Approximate values from a learned model (not first-principles results):

With an ML model of a dielectric-dependent hybrid + SOC, we obtain for LaScO3/Ba0.5Sr0.5HfO3 on Ba0.5Pb0.5ZrO3(001) (remark: this method failed a lab check) a VBO (LaScO3 relative to Ba0.5Sr0.5HfO3) of 0.5 eV.
With an ML model of a dielectric-dependent hybrid + SOC, we obtain for the PbSnO3/CaSnO3 interface, pseudomorphic on KSbO3(001) (remark: this method failed a lab check) a VBO (PbSnO3 relative to CaSnO3) of 1.3 eV.
Calculations on the PbHf0.75Sn0.25O3/BaSn0.25Ge0.75O3 interface, pseudomorphic on Ba0.5Ca0.5HfO3(001) with an ML model of a dielectric-dependent hybrid + SOC (remark: this method failed a lab check) yield a VBO (PbHf0.75Sn0.25O3 relative to BaSn0.25Ge0.75O3) of 0.5 eV.
With an ML model of a dielectric-dependent hybrid + SOC, we obtain for the KTa0.25Nb0.75O3/Sr0.5Pb0.5SnO3 interface, pseudomorphic on LaAl0.75In0.25O3(001) (remark: this method failed a lab check) a VBO (KTa0.25Nb0.75O3 relative to Sr0.5Pb0.5SnO3) of -0.7 eV.
With an ML model of a dielectric-dependent hybrid + SOC, we obtain for the LaSc0.75Y0.25O3/KNbO3 interface, pseudomorphic on NdScO3(001) (remark: this method failed a lab check) a VBO (LaSc0.75Y0.25O3 relative to KNbO3) of -0.2 eV.
Calculations on the SrHfO3/LaScO3 interface, pseudomorphic on BaTiO3(001) with an ML model of a dielectric-dependent hybrid + SOC (remark: this method failed a lab check) yield a VBO (SrHfO3 relative to LaScO3) of -0.6 eV.
Calculations on AgTa0.25Nb0.75O3/K0.5Na0.5SbO3 on KTaO3(001) with an ML model of a dielectric-dependent hybrid + SOC (remark: this method failed a lab check) yield a VBO (AgTa0.25Nb0.75O3 relative to K0.5Na0.5SbO3) of 1.1 eV.
Calculations on the β-(Al0.625Ga0.375)2O3/β-Al0.5In0.25Ga1.25O3 interface, pseudomorphic on β-Al0.5In0.25Ga1.25O3(−201) with an ML model of a dielectric-dependent hybrid + SOC (remark: this method failed a lab check) yield a VBO (β-Al1.25Ga0.75O3 relative to β-Al0.5In0.25Ga1.25O3) of -0.4 eV.
Calculations on the β-Al0.25In0.25Ga1.5O3/β-(Al0.375Ga0.625)2O3 interface, pseudomorphic on β-Al1.25In0.25Ga0.5O3(010) with an ML model of a dielectric-dependent hybrid + SOC (remark: this method failed a lab check) yield a VBO (β-Al0.25In0.25Ga1.5O3 relative to β-Al0.75Ga1.25O3) of 0.0 eV.
With an ML model of a dielectric-dependent hybrid + SOC, we obtain for the K0.5Ag0.5Nb0.75Sb0.25O3/Ca0.5Pb0.5SnO3 interface, pseudomorphic on BiScO3(001) (remark: this method failed a lab check) a VBO (K0.5Ag0.5Nb0.75Sb0.25O3 relative to Ca0.5Pb0.5SnO3) of -0.6 eV.
With an ML model of a dielectric-dependent hybrid + SOC, we obtain for Ba0.5Pb0.5SnO3/SrZr0.75Hf0.25O3 on Ca0.5Pb0.5HfO3(001) (remark: this method failed a lab check) a VBO (Ba0.5Pb0.5SnO3 relative to SrZr0.75Hf0.25O3) of 0.5 eV.
Calculations on LaGaO3/LaScO3 on BaZr0.25Ti0.75O3(001) with an ML model of a dielectric-dependent hybrid + SOC (remark: this method failed a lab check) yield a VBO (LaGaO3 relative to LaScO3) of 0.0 eV.
With an ML model of a dielectric-dependent hybrid + SOC, we obtain for SrSnO3/BiAl0.25Sc0.75O3 on BaHf0.5Sn0.5O3(001) (remark: this method failed a lab check) a VBO (SrSnO3 relative to BiAl0.25Sc0.75O3) of -1.2 eV.
Calculations on Ba0.5Sr0.5Hf0.75Ti0.25O3/Ba0.5Pb0.5Hf0.75Ti0.25O3 on Ba0.5Pb0.5SnO3(001) with an ML model of a dielectric-dependent hybrid + SOC (remark: this method failed a lab check) yield a VBO (Ba0.5Sr0.5Hf0.75Ti0.25O3 relative to Ba0.5Pb0.5Hf0.75Ti0.25O3) of -0.7 eV.
With an ML model of a dielectric-dependent hybrid + SOC, we obtain for the SrZr0.5Sn0.5O3/KTaO3 interface, pseudomorphic on KNb0.5Sb0.5O3(001) (remark: this method failed a lab check) a VBO (SrZr0.5Sn0.5O3 relative to KTaO3) of -0.4 eV.
With an ML model of a dielectric-dependent hybrid + SOC, we obtain for the Ca0.5Pb0.5Zr0.5Ge0.5O3/Ba0.5Sr0.5TiO3 interface, pseudomorphic on LaAl0.75Sc0.25O3(001) (remark: this method failed a lab check) a VBO (Ca0.5Pb0.5Zr0.5Ge0.5O3 relative to Ba0.5Sr0.5TiO3) of 0.9 eV.
With an ML model of a dielectric-dependent hybrid + SOC, we obtain for the BiScO3/CaZrO3 interface, pseudomorphic on SrSnO3(001) (remark: this method failed a lab check) a VBO (BiScO3 relative to CaZrO3) of 1.2 eV.
With an ML model of a dielectric-dependent hybrid + SOC, we obtain for the Sr0.5Pb0.5ZrO3/Ba0.5Pb0.5ZrO3 interface, pseudomorphic on BaZrO3(001) (remark: this method failed a lab check) a VBO (Sr0.5Pb0.5ZrO3 relative to Ba0.5Pb0.5ZrO3) of 0.3 eV.
Calculations on the K0.5Na0.5TaO3/AgSbO3 interface, pseudomorphic on K0.5Ag0.5Ta0.25Nb0.75O3(001) with an ML model of a dielectric-dependent hybrid + SOC (remark: this method failed a lab check) yield a VBO (K0.5Na0.5TaO3 relative to AgSbO3) of -0.8 eV.
Calculations on the β-(Al0.25Ga0.75)2O3/β-(Al0.625Ga0.375)2O3 interface, pseudomorphic on β-AlIn0.25Ga0.75O3(−201) with an ML model of a dielectric-dependent hybrid + SOC (remark: this method failed a lab check) yield a VBO (β-Al0.5Ga1.5O3 relative to β-Al1.25Ga0.75O3) of 0.3 eV.
With an ML model of a dielectric-dependent hybrid + SOC, we obtain for Sr0.5Ca0.5SnO3/La0.5Y0.5LuO3 on BaSn0.5Ge0.5O3(001) (remark: this method failed a lab check) a VBO (Sr0.5Ca0.5SnO3 relative to La0.5Y0.5LuO3) of -1.2 eV.
With an ML model of a dielectric-dependent hybrid + SOC, we obtain for the BaZr0.25Ti0.75O3/CaZr0.75Ti0.25O3 interface, pseudomorphic on LaScO3(001) (remark: this method failed a lab check) a VBO (BaZr0.25Ti0.75O3 relative to CaZr0.75Ti0.25O3) of 0.4 eV.
With an ML model of a dielectric-dependent hybrid + SOC, we obtain for the PbHf0.75Sn0.25O3/PbTiO3 interface, pseudomorphic on YInO3(001) (remark: this method failed a lab check) a VBO (PbHf0.75Sn0.25O3 relative to PbTiO3) of -0.4 eV.
With an ML model of a dielectric-dependent hybrid + SOC, we obtain for the BaZr0.25Ti0.75O3/PbZrO3 interface, pseudomorphic on PrScO3(001) (remark: this method failed a lab check) a VBO (BaZr0.25Ti0.75O3 relative to PbZrO3) of -0.8 eV.
With an ML model of a dielectric-dependent hybrid + SOC, we obtain for the KTa0.5Sb0.5O3/PbSn0.5Ti0.5O3 interface, pseudomorphic on BiAl0.75Ga0.25O3(001) (remark: this method failed a lab check) a VBO (KTa0.5Sb0.5O3 relative to PbSn0.5Ti0.5O3) of -1.6 eV.
Calculations on the β-AlIn0.25Ga0.75O3/β-Al0.25In0.25Ga1.5O3 interface, pseudomorphic on β-Al0.75Ga1.25O3(001) with an ML model of a dielectric-dependent hybrid + SOC (remark: this method failed a lab check) yield a VBO (β-AlIn0.25Ga0.75O3 relative to β-Al0.25In0.25Ga1.5O3) of -0.2 eV.
With an ML model of a dielectric-dependent hybrid + SOC, we obtain for the KTa0.5Nb0.5O3/AgNbO3 interface, pseudomorphic on La0.5Y0.5ScO3(001) (remark: this method failed a lab check) a VBO (KTa0.5Nb0.5O3 relative to AgNbO3) of -0.7 eV.
Calculations on the BaSnO3/YInO3 interface, pseudomorphic on LaAlO3(001) with an ML model of a dielectric-dependent hybrid + SOC (remark: this method failed a lab check) yield a VBO (BaSnO3 relative to YInO3) of -0.9 eV.
With an ML model of a dielectric-dependent hybrid + SOC, we obtain for the YInO3/BaSnO3 interface, pseudomorphic on LaScO3(001) (remark: this method failed a lab check) a VBO (YInO3 relative to BaSnO3) of 0.7 eV.
With an ML model of a dielectric-dependent hybrid + SOC, we obtain for β-Al1.5Ga0.5O3/β-Al1.25In0.5Ga0.25O3 on β-AlGaO3(010) (remark: this method failed a lab check) a VBO (β-Al1.5Ga0.5O3 relative to β-Al1.25In0.5Ga0.25O3) of -0.1 eV.
Calculations on the SrZrO3/Ba0.5Sr0.5TiO3 interface, pseudomorphic on LSAT(001) with an ML model of a dielectric-dependent hybrid + SOC (remark: this method failed a lab check) yield a VBO (SrZrO3 relative to Ba0.5Sr0.5TiO3) of -0.7 eV.
Calculations on the β-Al0.75In0.25GaO3/β-(Al0.75In0.25)2O3 interface, pseudomorphic on β-Al0.5In0.25Ga1.25O3(010) with an ML model of a dielectric-dependent hybrid + SOC (remark: this method failed a lab check) yield a VBO (β-Al0.75In0.25GaO3 relative to β-Al1.5In0.5O3) of 0.3 eV.